Machine-learning estimates (not first-principles results):

crystal & functional & remark & static dielectric constant \\
\hline
amorphous C53Se32H15 at 2.802 g/cm³ & ML-r²SCAN & a learned potential made the glass & 10.2 \\